These calculated values have been blurred a little, so none is exact.

As for the SnO2(100) [P42/mnm]/CaZn2P2(10-11) [P-3m1] interface, the CBM of the film relative to the substrate with approximate r2SCAN+rVV10 with HSE06 band edges comes out at about -2.21 eV.
Note that the approximate HSE metastable E_CBM - E(0/−1) for La on Hf's site next to interstitial H in HfZrO4 (Pc, an ordered alloy) is 0.57 eV.
System: 1L-MgI2/1L-MoSe2; functional: approximate r2SCAN+rVV10 with HSE06 band edges; CBM of the top layer relative to the bottom layer: about 1.1 eV.
Result for a Cr2AlC(10-10) [P63/mmc]/NaBr(100) [Fm-3m] stack (remark: this method failed a lab check: a barrier's change between two metals on one substrate), approximate r2SCAN+rVV10 with HSE06 band edges level, p-type Schottky barrier height: 3.2 eV.
For the LaAl0.75Sc0.25O3/PbZr0.25Ge0.75O3 interface, (001) orientation, at the in-plane lattice constant of LaAl0.75Sc0.25O3, the approximate dielectric-dependent hybrid + spin-orbit coupling VBM of the first layer relative to the second layer is about -0.95 eV.
Turning to a pair made of a substitutional carbon atom and a substitutional arsenic atom in diamond-cubic Ge (Fd-3m, no. 227), the approximate HSE binding energy of the complex for neutral pair from neutral constituents (positive = bound) amounts to about -0.1 eV.
Turning to a pair made of a nitrogen vacancy and a carbon atom occupying a nitrogen lattice site in 2H-AlN, the approximate HSE E(+2/+1) - E_VBM amounts to about 1.40 eV.
The approximate r2SCAN+rVV10 with HSE06 band edges data give the CBM of the film relative to the substrate for the KCl(100) [Fm-3m]/Mg2SiO4(010) [Pnma] interface as about 0.1 eV.
Checked the approximate HSE binding energy of the complex for Fermi level at the host's own trapped hole's level (positive = bound) for a pair made of a chlorine atom occupying an oxygen lattice site and a carbon atom occupying an oxygen lattice site in beta-Ga2O3 (remark: C_O–Cl_O(+5) may not be converged; the host may rearrange around C_O–Cl_O(+5); C_O(+5) may not be converged) and got about -1.27 eV.
When a pair made of lithium at an interstitial site and a scandium atom occupying a hafnium lattice site in baddeleyite-type HfO2 (remark: some electrons of Sc_Hf–Li_i(-1) may be the host's own) is treated with approximate HSE, the E_CBM - E(0/−1) is about 0.0 eV.
